Estimates, from a fitted model

compound | ML-estimated band gap [electronvolts]
InP0.97N0.03 = 1.20
cubic Hg0.9Zn0.1Te (F-43m) = 0.15
Li2Ga2Rh2O7 = 2.40
BrCu7GeS5 = 1.72
TaAgS2O7 = 3.62
Bi5FO7 = 2.93
CuEuS3Sb = 1.44
Li2SnTe0.94S0.06O6 = 4.08